Formula & Functional & Remark & Ideal work of separation (W_sep) [J/m²] \\
\hline
film of F-43m CdSe(110) on R3m GeTe(11-20) & ML-r2SCAN+rVV10 & this method failed a lab check & 0.55 \\
film of Fm-3m SrTe(100) on P4₂/nmc HfO₂(001) & ML-r2SCAN+rVV10 & this method failed a lab check & 0.62 \\
film of I-42d AgGaSe₂(110) on Cmcm YGe(010) & ML-r2SCAN+rVV10 & this method failed a lab check & 1.61 \\
film of P6₃/mmc Mg(0001) on P4/nmm Bi₂OS₂(001) & ML-r2SCAN+rVV10 & this method failed a lab check & 0.85 \\
Cc Ga2S3(010) on Fd-3m Si(110), fit 2 & ML-r2SCAN+rVV10 & this method failed a lab check & 1.69 \\
I4/mmm Y2BiO2(101) on R-3m CdCl2(0001) & ML-r2SCAN+rVV10 & this method failed a lab check & 0.50 \\
film of C2/m Ni₃Sn₄(100) on R-3c RhF₃(01-12) & ML-r2SCAN+rVV10 & this method failed a lab check & 2.07 \\
film of F-43m InP(110) on Fm-3m Cu(100), lattice match 2 & ML-r2SCAN+rVV10 & this method failed a lab check & 1.91 \\
film of P4₂/mbc PdSe(100) on C2/m Pt₃Si(11-1) & ML-r2SCAN+rVV10 & this method failed a lab check & 1.95 \\
film of F-43m CuCl(110) on R-3m Ba₃V₂O₈(0001) & ML-r2SCAN+rVV10 & this method failed a lab check & 0.34 \\
film of R-3m SnSb₂Te₄(0001) on Fm-3m HfC(100), lattice match 2 & ML-r2SCAN+rVV10 & this method failed a lab check & 0.53 \\
film of Fm-3m LaS(100) on Cmcm LaRh(010) & ML-r2SCAN+rVV10 & this method failed a lab check & 1.15 \\